Within ML-r²SCAN and r²SCAN+rVV10, C10H8O3 (space group P-1, no. 2) is found to have a highest polar LO phonon frequency of 3294 cm-1. Within ML-r²SCAN and r²SCAN+rVV10, CdMg2Sb2 (space group Cmc21, no. 36) is found to have a highest polar LO phonon frequency of 264 cm-1. Within ML-r2SCAN, Ag2Ba2TeSF2 (space group P4mm, no. 99) is found to have a highest polar LO phonon frequency of 327 cm-1. Cs4SiS4 (space group Cc, no. 9) was studied in ML-r²SCAN and r²SCAN+rVV10, where its highest polar LO phonon frequency equals 523 cm-1. Within ML-r²SCAN and r²SCAN+rVV10, Sc3PrRb6Cl18 (space group Pc, no. 7) is found to have a highest polar LO phonon frequency of 369 cm-1. BGaAs2 (space group I-42d, no. 122) was studied in ML-r²SCAN+rVV10 and r²SCAN, where its highest polar LO phonon frequency equals 678 cm-1. Within ML-r2SCAN, RaBeCO3F2 (space group P63/m, no. 176) is found to have a highest polar LO phonon frequency of 1567 cm-1. RbPSe4C4N4 (space group P1, no. 1) was studied in ML-r2SCAN, where its highest polar LO phonon frequency equals 2207 cm-1. Within ML-r²SCAN+U and HSE06, In2FeCoO6 (space group C222, no. 21) is found to have a highest polar LO phonon frequency of 700 cm-1. ordered SnSe0.5S1.5 (space group Cm, no. 8) was studied in ML-r²SCAN+rVV10 and r²SCAN, where its highest polar LO phonon frequency equals 337 cm-1. BiHgS2Br (space group C2/m) was studied in ML-r2SCAN, where its highest polar LO phonon frequency equals 324 cm-1. Zr3Hf4O14 (space group P321, no. 150) was studied in ML-r2SCAN, where its highest polar LO phonon frequency equals 756 cm-1. Within ML-r2SCAN, LaSi6N8 (space group Imm2, no. 44) is found to have a highest polar LO phonon frequency of 1150 cm-1. PtRb2Cl6 (space group Fm-3m, no. 225) was studied in ML-r²SCAN and r²SCAN+rVV10, where its highest polar LO phonon frequency equals 334 cm-1. Cs2HfI6O18 (space group R-3, no. 148) was studied in ML-r2SCAN, where its highest polar LO phonon frequency equals 845 cm-1. Within ML-r²SCAN+rVV10 and r²SCAN, CaBa2Sb2 (space group P21/c, no. 14) is found to have a highest polar LO phonon frequency of 215 cm-1. MnCoC2O6 (space group R-3, no. 148) was studied in ML-r²SCAN+U and HSE06, where its highest polar LO phonon frequency equals 1565 cm-1. V2BiRbO7 (space group P2/c, no. 13) was studied in ML-r²SCAN+U and HSE06, where its highest polar LO phonon frequency equals 1004 cm-1. Within ML-r2SCAN, SbMg2GaSe6 (space group R3, no. 146) is found to have a highest polar LO phonon frequency of 299 cm-1. CoNb3(PO4)6 (space group R3) was studied in ML-r2SCAN, where its highest polar LO phonon frequency equals 1275 cm-1. Within ML-r2SCAN, Sr6CdHf(BO3)6 (space group R-3) is found to have a highest polar LO phonon frequency of 1359 cm-1. Within ML-r2SCAN, V2Be2BaO8 (space group P-3, no. 147) is found to have a highest polar LO phonon frequency of 1073 cm-1. Within ML-r²SCAN+U and HSE06, TiMn2AlPO8 (space group P-1) is found to have a highest polar LO phonon frequency of 1106 cm-1. Within ML-r²SCAN+rVV10 and PBEsol+U, In4MnZnSe8 (space group Cm, no. 8) is found to have a highest polar LO phonon frequency of 251 cm-1. Within ML-r2SCAN, Cr2Li2O7 (space group P-1, no. 2) is found to have a highest polar LO phonon frequency of 1096 cm-1. Within ML-r²SCAN and r²SCAN+rVV10, SbAgSnTe3 (space group P21/m, no. 11) is found to have a highest polar LO phonon frequency of 156 cm-1. Be2SO5 (space group C2/m, no. 12) was studied in ML-r²SCAN and HSE06, where its highest polar LO phonon frequency equals 1380 cm-1. GeAs2 (space group Pnma, no. 62) was studied in ML-r²SCAN and r²SCAN+rVV10, where its highest polar LO phonon frequency equals 300 cm-1. BeSr3S4 (space group Pmn21, no. 31) was studied in ML-r²SCAN+rVV10 and r²SCAN, where its highest polar LO phonon frequency equals 539 cm-1. MnCa4O5 (space group I4/m, no. 87) was studied in ML-r²SCAN and HSE06, where its highest polar LO phonon frequency equals 571 cm-1. NiTlNaCsF7 (space group P-3m1, no. 164) was studied in ML-r²SCAN+U and HSE06, where its highest polar LO phonon frequency equals 501 cm-1. Within ML-r2SCAN, AgSc3P2S10 (space group C2, no. 5) is found to have a highest polar LO phonon frequency of 608 cm-1.